Within ML-DFT-r2SCAN, tetragonal BeHfTi4Sb5 (space group P4/nmm, tetragonal) is found to have a predicted bandgap of 0.00 eV.

Within ML-r2SCAN+rVV10, amorphous 62.1SiO2·24.1B2O3·13.8Al2O3 (remark: a learned potential made the glass) is found to have a formation energy per atom of -2.84 eV atom⁻¹.

Within ML-r2SCAN+rVV10 with HSE06 band edges, RbO (011) [Immm] with an InBi (001) [P4/nmm] overlayer (remark: this method failed a lab check) is found to have an n-type SBH of 2.63 eV.

Within ML-HSE06 + spin-orbit coupling, Cu2MgSnSe3S (space group Cm) is found to have a hole mass of 0.82 m_0.

orthorhombic Mg10Ti3Nb2Sn3N18 (space group Cmc2_1, orthorhombic) was studied in ML-DFT-HSE06, where its predicted bandgap equals 2.89 eV.

The (112) surface of BaYNi10 (space group Pmmm) was studied in ML-DFT-r2SCAN, where its workfunction equals 3.55 eV.

A (001) slab of orthorhombic diiron nickel tetraoxide (space group Imma, orthorhombic) was studied in ML-RPBE, where its ΔE_ads(OH) at the RPBE level equals 0.36 eV.

MgO (100) [Fm-3m] on a Ge2ON2 (110) [Cmc2_1] substrate was studied in ML-r2SCAN+rVV10 with HSE06 band edges, where its valence band offset of MgO with respect to Ge2ON2 equals -0.45 eV.